At the ML-r²SCAN with HSE06 band edges level, the LaC2/GaN(0001) interface (remark: this method failed a lab check) shows an electron barrier of 0.40 eV. At the ML-r²SCAN+rVV10 level, NbN(100)/1L-HfSe2 shows a unrelaxed work of separation of 1.27 J/m². At the ML-r²SCAN with HSE06 band edges level, a H_i center in rhombohedral MgTiO3 (space group R-3) (under the most favorable growth conditions for the defect) (remark: further charges may be stable) shows a formation energy with Fermi level in mid gap of 0.40 eV. According to ML-HSE06 + SOC, an In0.25Al0.5625Ga0.1875As/Al0.1875Ga0.8125As0.8125P0.1875 heterostructure, strained to InP (001) (remark: this method failed a lab check) has an electron barrier from the first layer into the second of -0.17 eV. At the ML-r²SCAN+U and HSE06 level, trigonal Ni2V2O7 (space group P31) shows a static permittivity of 10.9. At the ML-r²SCAN+rVV10 level, Fm-3m TiC(100) on P212121 BeO2H2(011) (remark: this method failed a lab check) shows a work of separation of 0.53 J/m². According to ML-r²SCAN+rVV10, amorphous ZrO1.22N0.52 (remark: a learned potential made the glass) has a Young's modulus of 149 GPa. According to ML-r²SCAN+rVV10, Rh(111) on La2SiO5(100) (X1 oxyorthosilicate structure) (remark: this method failed a lab check) has a work of separation of 1.21 J/m². According to an ML model of a dielectric-dependent hybrid + SOC, PbZrO3/PbZr0.25Ti0.75O3 on BiScO3(001) (remark: this method failed a lab check) has an electron barrier from the first layer into the second of -0.86 eV. According to ML-HSE06 hybrid DFT, SnNb(PO4)3 (space group R3c) has a predicted band gap of 4.77 eV. According to ML-HSE06 hybrid DFT, Th7Hf3O20 (space group P1) has an electronic permittivity of 4.22. According to an ML model of a dielectric-dependent hybrid + SOC, β-Al0.5Ga1.5O3/β-Al1.25In0.25Ga0.5O3 on β-Al0.5In0.25Ga1.25O3(001) (remark: this method failed a lab check) has an electron barrier from the first layer into the second of 0.29 eV. At the ML-r²SCAN+rVV10 level, Mo(111)/1L-PtS2 shows a unrelaxed work of separation of 4.37 J/m². At the ML-HSE06 hybrid DFT level, a (101)-oriented surface of tetragonal MgIn2SnSb4 (space group I-42m) (from the bulk band edges) shows an ionization energy of 4.80 eV. According to ML-r²SCAN+rVV10, orthorhombic C8H20Te2O2Sn (space group Aea2) has a mean electron mass of 1.47 m_e. According to ML-HSE06 + SOC, an Al0.9375In0.0625Sb/Ga0.25Al0.75Sb heterostructure, strained to GaSb (001) (remark: this method failed a lab check) has a hole barrier from the first layer into the second of -0.05 eV. According to ML-r2SCAN meta-GGA, monoclinic Sn5In2B4 (space group Cm) has a plasma frequency of 4.41 eV. According to ML-r2SCAN meta-GGA, a (210)-oriented surface of cubic ordered Cs0.75Rb0.25Ge0.25Si0.75 (space group P-43n) (from the bulk band edges) has an ionization energy of 2.28 eV. According to an ML model of a dielectric-dependent hybrid + SOC, β-In0.5Ga1.5O3/β-Al1.5In0.5O3 on β-Ga2O3(−201) (remark: this method failed a lab check) has an electron barrier from the first layer into the second of 1.16 eV. At the ML-r2SCAN meta-GGA level, a (001)-oriented surface of tetragonal ordered Hg0.8Mg0.2Te0.2Se0.8 (space group I-4m2) shows a surface energy of 0.14 J/m2. At the ML-r²SCAN with HSE06 band edges level, the Ca/4H-SiC(000-1) interface (remark: this method failed a lab check) shows an electron barrier of 2.58 eV. According to ML-DD-RSH-CAM, Se vacancy in BeCu2Si2Sb2Se7S2 (space group C2) (remark: further charges may be stable) has a transition level above valence band (0/-1) of 1.53 eV. At the ML model of a learned potential level, amorphous Si55Ti45 oxynitride with 7% N shows a density of 2.94 g/cm³. At the ML model of a dielectric-dependent hybrid + SOC level, a Ca0.5Sr0.5SnO3/Pb0.5Sr0.5SnO3 heterostructure, strained to SrTiO3 (001) (remark: this method failed a lab check) shows an electron barrier from the first layer into the second of -0.22 eV. According to ML-r2SCAN meta-GGA, the Na/AlGaN2(10-10) interface has an interface energy of 1.34 J/m². At the ML-r²SCAN+D3 level, amorphous Te71As29 (remark: a learned potential made the glass) shows a predicted gap without tail states of 0.92 eV. At the ML-HSE06 with spin-orbit coupling where it matters, averaged at 300 K level, monoclinic ordered RbSr0.5Ca0.5Cl3 (space group P21/c) shows a mean hole mass in HSE06 of 9.4 mₑ. According to ML-r2SCAN meta-GGA, the Pd2Si/F-terminated diamond(001) interface has an interface energy of -2.88 J/m². At the ML-HSE06 on a learned potential's paths level, Al vacancy hopping in monoclinic KNa5AlAs3 (space group C2/m) (ion charge: 1, path: the easiest) shows a migration barrier of 1.16 eV. According to ML-r2SCAN meta-GGA, monoclinic Sc4SiS4 (space group C2/m) has a bulk modulus of 68 GPa. At the ML-r2SCAN meta-GGA level, Ti3Zn12Ga6Pt2 (space group Cmcm) shows a predicted band gap of 0.00 eV. According to ML-r²SCAN+rVV10, Fm-3m Pt(100) on Cmcm ScSi(001) (remark: this method failed a lab check) has a work of separation of 4.91 J/m².